Estimates, from a fitted model

CuTi₄Hf₅SeNi₃ shows an ML-estimated work function of around 3.9 electron-volts. Figure 3. Structure of ZnSe0.3O0.7, whose ML-estimated work function is 5.32 electron volts. Reminder to self: ML-estimated φ of La₀.₄₁Sr₀.₅₉B₆ = 2.6 electronvolts.